compound & symmetry & case & method & remark & result \\
\hline
two-layer AlBr$_{3}$ & - & - & ML-r²SCAN+rVV10 & this method failed a lab check & reversible work of separation per unit interface area 0.17 J m⁻² \\
Tl$_{3}$TaTe$_{4}$ & Pnma, orthorhombic & - & ML-HSE06 & - & estimated energy gap 1.9 eV \\
junction between In$_{0.6875}$Al$_{0.125}$Ga$_{0.1875}$P and InAlAs (In fraction 0.1875) on a (001) In$_{0.9125}$Al$_{0.0875}$As substrate & - & - & ML-HSE06 + SOC & this method failed a lab check & CBM of the second layer relative to the first layer 0.3 eV \\
HfPo2 & P63mc & (10-10) surface & ML-r2SCAN & - & r2SCAN E$_{ad}$(OOH) 2.9 eV \\
SrSc$_{2}$(SeO$_{3}$)$_{4}$ & P$\bar{1}$, triclinic & substitutional As on the Sc site (As$_{Sc}$), in the growth limit that most favours this defect & ML-r²SCAN with HSE06 band edges & further charges may be stable & E$_{form}$ (E$_{F}$ at midgap) 0.9 eV \\
tetragonal SrHCl(001)/tetragonal InGaP$_{2}$(112) [zincblende (110)] interface & - & - & ML-r²SCAN+rVV10 & this method failed a lab check & work of separation (WoS) 0.3 J m⁻² \\
junction between NaSbO$_{3}$ and AgTa$_{0.5}$Sb$_{0.5}$O$_{3}$ on a (001) KTa$_{0.75}$Sb$_{0.25}$O$_{3}$ substrate & - & - & an ML model of a dielectric-dependent hybrid + SOC & this method failed a lab check & CBM of the second layer relative to the first layer 1.7 eV \\
B$_{2}$Bi$_{2}$O(107) & I4/mmm, tetragonal & - & ML-r²SCAN+rVV10 & - & vacuum work function 4.2 eV \\
CrAl$_{2}$Se$_{4}$ & C2/m, monoclinic & - & ML-HSE06 & - & estimated energy gap 1.1 eV \\
ZnBe$_{2}$Se$_{3}$ & Cc, monoclinic & substitutional vanadium on the Zn site & ML-r²SCAN with HSE06 band edges & further charges may be stable & charge-state transition level (0/+) referenced to the VBM 1.4 eV \\
perovskite LaZrO$_{2}$N & - & - & ML-DD-RSH-CAM with spin-orbit coupling & - & estimated energy gap 3.1 eV \\
PrScInGaPd$_{2}$ & P$\bar{6}$2m, hexagonal & - & ML-r2SCAN & - & intraband plasma frequency 3.7 eV \\
amorphous Hf43Zr35La22 oxynitride with 25% N & - & - & ML-r²SCAN with HSE06's shift & a learned potential made the glass; this method failed a lab check & estimated Tauc band gap 3.6 eV \\
triclinic ScLuH2S4O16 & P1, No. 1 & - & ML-r²SCAN+U+rVV10 & - & E$_{f}$ -2.0 eV atom⁻¹ \\
Ni$_{9}$IrZn$_{2}$(107) & P4/mmm, tetragonal & - & ML-r2SCAN & - & vacuum work function 4.9 eV \\
Rb$_{2}$Si$_{7}$MoRh$_{2}$PbO$_{23}$ & P2$_{1}$/c, monoclinic & - & ML-r²SCAN+U & - & bulk modulus 71 GPa \\